Surrogate-model predictions

With ML-HSE06, we obtain for diffusing Ti interstitials, q = +4 in YOF [R-3m] (rhombohedral) a hopping barrier for long-range diffusion of 2.16 eV.

With ML-estimated r2SCAN, we obtain for migration of interstitial hafnium in Si3N4 [P63/m] (β-phase, charge 0) a long-range migration barrier of 0.67 eV.

Calculations on S interstitial in charge state +2 in AlN [P63mc] (wurtzite) with ML-r2SCAN yield an energy barrier for diffusion (excluding formation) of 1.54 eV.

With surrogate r2SCAN, we obtain for mobile interstitial N, q = +1 in litharge-type SnO a migration enthalpy of 1.25 eV.